Estimated by a model fitted to DFT

Crystal	Functional	Work of separation [J/m²]
trigonal Pr2O3(01-11)/ThO2(110) interface	surrogate r²SCAN+rVV10	1.27